Predictions of a model fitted to DFT for known or invented materials.

Crystal	Symmetry	System	Functional	Remark	Result
a-Ga0.1Ge0.32Si0.18Se0.4	-	-	ML-r2SCAN+D3	a learned potential made the glass	formation energy E_f -0.16 eV/atom
MgTi2C3	Immm	(130) surface	ML-r²SCAN	-	work function Φ 4.16 eV
single-layer ZrNCl contacted by PdBi2	-	-	ML-r2SCAN+rVV10	-	ideal work of separation (unrelaxed) 0.29 J/m^2
GeTeTi	#129	germanium–titanium anti-site defect pair, charge: 0	ML-r²SCAN	-	formation energy of a pair of neighbouring anti-site defects 2.93 eV
HfZr4ScC4N	C2/m	-	ML-r²SCAN	-	estimated electronic band gap 0.00 eV
KSbO3/SrSn0.25Ti0.75O3 heterojunction on a (001) LaInO3 substrate	-	-	an ML model of a dielectric-dependent hybrid + spin-orbit coupling	this method failed a lab check	valence band offset (KSbO3 relative to SrSn0.25Ti0.75O3) -0.28 eV
AlGa2NdO6	#15	O_i defect	an ML model of the study of a defect (r2SCAN, against HSE06's band edges)	further charges may be stable	E_f(defect) at EF = (EV + EC)/2 for the most favorable chemical potentials 2.54 eV
MnRh5Ti2	#55	(010) surface	ML-r²SCAN	-	work function Φ 4.34 eV
Cu4NaS4	#164	-	ML-r²SCAN	-	B0 64 GPa
BiFO4Sr3	#62	(010) surface, from the bulk band edges	ML-HSE06	-	ionization potential (IP) 4.69 eV
O12Si3W2	#66	(132) surface, from the bulk band edges	ML-r²SCAN	-	ionization potential (IP) 8.82 eV
crystalline ScRe/a-HfO2, with 4.5 O/nm² at the interface	-	-	ML-r²SCAN	a learned potential made the glass; this method failed a lab check	EWF 3.57 eV
Ce3N2Sn	#59	-	ML-HSE06	-	estimated electronic band gap 0.00 eV
In0.1875Ga0.8125As0.625Sb0.375/Al0.875Ga0.125As0.9375Sb0.0625 heterojunction on a (110) GaAs substrate	-	-	ML-HSE06 + spin-orbit coupling	this method failed a lab check	valence band offset (In0.1875Ga0.8125As0.625Sb0.375 relative to Al0.875Ga0.125As0.9375Sb0.0625) 1.00 eV
monolayer HfS2 on Ni(100)	-	-	ML-r2SCAN+rVV10	-	ideal work of separation (unrelaxed) 1.76 J/m^2
strontium pyroniobate (Sr2Nb2O7)	#2	-	ML-r²SCAN	-	low-frequency dielectric constant 10.1
6H-Ba4O9Ta2	#176	La_Ba defect	ML-r2SCAN with HSE06 band edges	further charges may be stable	trap level Et − Ev (+/0) 4.81 eV
a-Si–N (56 at.% Si and 44 at.% N, density 2.686 g/cm³)	-	-	ML-r2SCAN+rVV10	a learned potential made the glass	ΔEf -0.69 eV/atom
MgSb2Si	#122	temperature: 300	ML-r2SCAN+rVV10	-	Tr(κL)/3 of the isotopically pure material at 300 K (BTE, r2SCAN functional) 11.7 W/m·K
bcc tantalum	-	dilute Sn dopant	ML-r²SCAN	-	enthalpy of dissolution of the solute from its elemental form -0.36 eV
GaPt2SbZr2	#122	Te_Sb defect	ML-r2SCAN with HSE06 band edges	further charges may be stable	trap level Et − Ev (+/0) 1.38 eV
CuMgO10Si4	#130	-	ML-r²SCAN	-	estimated electronic band gap 2.04 eV
Si0.8125Ge0.1875/Si0.90625Ge0.09375 heterojunction on a (001) GaAs substrate	-	-	ML-HSE06 + spin-orbit coupling	this method failed a lab check	valence band offset (Si0.8125Ge0.1875 relative to Si0.90625Ge0.09375) 0.05 eV
Sc2Pt deposited on O-terminated diamond(001)	-	-	ML-r²SCAN	-	interfacial energy per unit area (γ_int) -5.96 J/m^2
Fm-3m KI(110) on Pnma GeS(100)	-	-	ML-r2SCAN+rVV10 with HSE06 band edges	-	valence band offset (KI relative to GeS) -1.14 eV
YAg7Se4S2	Pnma	-	ML-r²SCAN	without LO-TO splitting	maximum zone-center phonon frequency (no LO-TO splitting) 299 1/cm
Cu2PdS3	Cc	-	ML-r²SCAN	-	estimated electronic band gap 0.00 eV
La0.5Bi0.5AlO3/KTa0.5Nb0.5O3 heterojunction on a (001) NdGaO3 substrate	-	-	an ML model of a dielectric-dependent hybrid + spin-orbit coupling	this method failed a lab check	conduction band offset (KTa0.5Nb0.5O3 relative to La0.5Bi0.5AlO3) -1.29 eV
ClNa4O12Si3Tl3	#1	-	ML-r²SCAN	-	electronic contribution to the dielectric constant 3.20
Na3Be2Tl3CdSe9	P-1	-	ML-r2SCAN+rVV10	-	E_form -0.72 eV/atom
a-Si0.04Sb0.14Te0.55Se0.27	-	-	an ML model of a learned potential	-	density ρ 5.36 g/cc
L12 ScRh3(111) on a cubic GaAs(110) substrate	-	-	ML-r2SCAN+rVV10	this method failed a lab check	ideal work of separation 2.66 J/m^2